Estimates for ideal, clean interfaces

estimated r²SCAN+rVV10 predicts that P42/nmc HfO2(001) on I4/mmm K2HgO2(001) has a work of separation W_sep of 0.3 J m⁻².
estimated r²SCAN+rVV10 gives the tetragonal TaP(101)/hexagonal Sc5Ge3(10-10) interface a work of separation W_sep of 3.3 J m⁻².
estimated r²SCAN+rVV10 gives the tetragonal RuO2(101)/orthorhombic W2C(010) interface a work of separation W_sep of 4 J m⁻².
estimated r²SCAN+rVV10 gives lithiophosphate-structured Li3PO4(010) covered by Li(110) (remark: this method failed a lab check: a work of adhesion's change between two substrates) a work of separation W_sep of 0.7 J m⁻².
estimated r²SCAN+rVV10 predicts that Pm-3m YbHg(110) on I4/mmm Ca4Bi2O(001) (remark: this method failed a lab check: work of separation) has a work of separation W_sep of 0.9 J m⁻².
estimated r²SCAN+rVV10 predicts that C2/m HgCdO2(100) on R-3m SrZrN2(10-14) has a work of separation W_sep of 1.5 J m⁻².
estimated r²SCAN+rVV10 predicts that the hexagonal Ti5Si3(10-10)/hexagonal FeSn(10-10) interface has a work of separation W_sep of 2.9 J m⁻².
estimated r²SCAN+rVV10 gives the cubic Ag(100)/cubic Bi12GeO20(110) interface (remark: this method failed a lab check: work of separation) a work of separation W_sep of 0.7 J m⁻².
estimated r²SCAN+rVV10 predicts that the orthorhombic ZnCl2(010)/trigonal CuScS2(11-20) interface has a work of separation W_sep of 1.1 J m⁻².
estimated r²SCAN+rVV10 predicts that the tetragonal YSi2(001)/cubic Rh(110) interface has a work of separation W_sep of 5 J m⁻².
estimated r²SCAN+rVV10 predicts that the orthorhombic InBr(110)/cubic AlAs(110) interface has a work of separation W_sep of 0.6 J m⁻².
estimated r²SCAN+rVV10 gives the orthorhombic Ag3Sn(001)/orthorhombic Mo2C(111) interface a work of separation W_sep of 2.8 J m⁻².
estimated r²SCAN+rVV10 gives the cubic Al(100)/cubic LaMg2(100) interface a work of separation W_sep of 2.1 J m⁻².
estimated r²SCAN+rVV10 gives the cubic Ir2P(100)/cubic MgSe2(100) interface (remark: this method failed a lab check: work of separation) a work of separation W_sep of 2.4 J m⁻².
estimated r²SCAN+rVV10 predicts that P6/mmm YSi2(11-20) on C2/m NbAs2(20-1) has a work of separation W_sep of 1.6 J m⁻².
estimated r²SCAN+rVV10 gives the cubic HoHg(111)/tetragonal TiH2(112) interface a work of separation W_sep of 2.2 J m⁻².
estimated r²SCAN+rVV10 gives the tetragonal La2BiO2(101)/cubic Pd(110) interface a work of separation W_sep of 2.7 J m⁻².
estimated r²SCAN+rVV10 gives the hexagonal WC(11-20)/cubic TbHg(111) interface a work of separation W_sep of 3.4 J m⁻².
estimated r²SCAN+rVV10 predicts that the cubic ZnS(110)/tetragonal ZnGeP2(110) interface has a work of separation W_sep of 1.5 J m⁻².
estimated r²SCAN+rVV10 predicts that wurtzite-structured BeO(10−10) covered by CuZn(110) (remark: this method failed a lab check: a work of adhesion's change between two substrates) has a work of separation W_sep of 0.7 J m⁻².
estimated r²SCAN+rVV10 predicts that the orthorhombic IrSi(010)/hexagonal Sr(10-11) interface has a work of separation W_sep of 2.8 J m⁻².
estimated r²SCAN+rVV10 predicts that the tetragonal NbRu(110)/orthorhombic BaI2(100) interface (remark: this method failed a lab check: work of separation) has a work of separation W_sep of 0.9 J m⁻².
estimated r²SCAN+rVV10 predicts that rutile-structured MgF2(100) covered by W(110) (remark: this method failed a lab check: a work of adhesion's change between two substrates) has a work of separation W_sep of 0.6 J m⁻².
estimated r²SCAN+rVV10 gives the orthorhombic CoGe2(111)/tetragonal Sn(110) interface a work of separation W_sep of 1.6 J m⁻².